Machine-learned estimates follow: all values approximate what the named method would give, and none is a calculation or measurement. Some random noise has been added.

For the defect-pair binding energy of one Cd atom in place of a host Mo atom as a nearest neighbour of an extra Na atom on the monolayer in monolayer MoSe2 (remark: all defects neutral), ML-estimated HSE06 yields 1.9 eV.
In this work, the neutral binding energy (referenced to the two isolated neutral defects, positive if pairing is favoured) for the nearest-neighbour configuration of the Hf interstitial and a single In atom replacing Sn in SnO2 (P42/mnm) at the ML-estimated HSE06 level is 3.6 eV.
Entry for the Cr(110)/Si2N2O(010) (sinoite structure) boundary decorated with 14.0 atoms/nm² of Si (remark: not checked against measurements): ML-estimated r2SCAN work of separation (relaxed separated slabs minus the joined interface, per unit area, with the impurity on its preferred side) = 1.95 J/m².
ML-estimated r2SCAN | the Cr3Si (A15)/Si(001) heterointerface hosting Zr at an interstitial site (remark: an idealized interface) | interfacial dopant segregation energy | about -2.79 eV
The ML-estimated r2SCAN value of the interface segregation energy for the amorphous Nb2O5/Si(001) heterointerface hosting an extra Al atom between lattice sites (remark: an idealized interface; a learned potential made the glass) is -2.8 eV.
When one B atom in an interstitial position trapped by the NV complex in germanium (remark: all defects neutral) is treated with ML-estimated HSE06, the stepwise interstitial binding energy is 4.4 eV.
Question: For interstitial B adjacent to Ti at an interstitial site in silicon (remark: all defects neutral), what is the defect-defect binding energy in ML-estimated HSE06? Answer: 1.9 eV.
The ML-estimated r2SCAN result for the impurity-modified work of separation of Ni(111) deposited over 8.3 N atoms per square nanometre on bismite-type Bi2O3(-101) (remark: not checked against measurements) is 0.6 J/m2.
System: Mg on the Si sublattice at the junction of YIn (relaxed from COD 1539397) and Si(111) (remark: an idealized interface); functional: ML-estimated r2SCAN; minimum segregation energy (interface minus semiconductor interior, at the most favourable site): -2.4 eV.
We consider Na(110)/rhombohedral perovskite-type LaAlO3(10-10) with 1.1e15 atoms/cm² of H between film and substrate (remark: this method failed a lab check: a work of adhesion's change between two substrates), for which the ML-estimated r2SCAN+rVV10 work of separation is about 0.76 J/m2.
For interstitial Ti at the interface between Hf3Si2 and Si(111) (remark: an idealized interface), the dopant segregation energy at the ML-estimated r2SCAN level of theory is -1.89 eV.
If ML-estimated r2SCAN is used for an interstitial Zr atom at the buried interface of IrO2 (rutile type)-covered Si(111) (remark: an idealized interface), the resulting minimum segregation energy (interface minus semiconductor interior, at the most favourable site) is -1.5 eV.
Going by ML-estimated r2SCAN, the segregation energy (final minus initial energy as the dopant leaves the semiconductor interior for the best interface site) for a single H interstitial located at the SiGe(110)/TiSi2 boundary (remark: an idealized interface) should be -1.3 eV.
